{"formula": "cubic SrPt6P2", "sg": "Pa-3", "xc": "ML-r2SCAN meta-GGA", "bulk modulus B0 [GPa]": 181}
{"formula": "hexagonal ScNb3S6", "sg": "P6322", "xc": "ML-r²SCAN+rVV10", "remark": "without LO-TO splitting", "highest optical phonon frequency at Γ [1/cm]": 431}
{"formula": "non-crystalline Y0.52Ta0.4Si0.08O1.94", "xc": "ML-r2SCAN meta-GGA", "remark": "a learned potential made the glass", "energy of formation (E_form) [eV atom⁻¹]": -3.3}
{"formula": "monoclinic Hg8Cd7NiO16", "sg": "C2/m", "case": "(20-1) face", "xc": "ML-r2SCAN meta-GGA", "IP [eV]": 4.9}
{"formula": "Rh(001) deposited on CoSi(110)", "xc": "ML-r²SCAN+rVV10", "remark": "this method failed a lab check", "reversible work per unit area to separate the interface into two free surfaces [J/m²]": 4.6}
{"formula": "Ca0.5Pb0.5HfO3–CaZrO3 heterointerface on PrScO3(001)", "xc": "an ML model of a dielectric-dependent hybrid with spin–orbit coupling", "remark": "this method failed a lab check", "valence band offset Ev(Ca0.5Pb0.5HfO3) − Ev(CaZrO3) [eV]": 1.5}
{"formula": "ZrB2(0001) [P6/mmm]/Ca3Ti2O7(100) [Cmc21] interface", "xc": "ML-r²SCAN+rVV10 with HSE06 band edges", "remark": "this method failed a lab check", "electron Schottky barrier [eV]": 0.2}
{"formula": "rhombohedral La6PtO12", "sg": "R-3", "xc": "ML-r2SCAN meta-GGA", "bulk modulus B0 [GPa]": 128}
{"formula": "4H-SiC covered by a-Nb0.5Zr0.5O1.37N0.59", "xc": "ML-r²SCAN with hybrid band edges", "remark": "a learned potential made the glass; this method failed a lab check", "conduction band offset Ec(Nb0.5Zr0.5O1.37N0.59) − Ec(4H-SiC) [eV]": -0.8}
{"formula": "monoclinic Ca3CdSi8B8O32", "sg": "C2/m", "xc": "ML-r2SCAN meta-GGA", "remark": "without LO-TO splitting", "highest optical phonon frequency at Γ [1/cm]": 1334}
{"formula": "ScAl3N4(010) [Cm] [wurtzite (11-20)] covered by Sr3V2O8(01-12) [R-3m]", "xc": "ML-r²SCAN+rVV10 with HSE06 band edges", "valence band offset Ev(Sr3V2O8) − Ev(ScAl3N4) [eV]": -1.9}
{"formula": "trigonal BaTc2O6", "sg": "P-31m", "case": "barium interstitial migration, ion charge: 2, path: the easiest", "xc": "ML-r²SCAN on a learned potential's paths", "migration energy ΔEm [eV]": 0.8}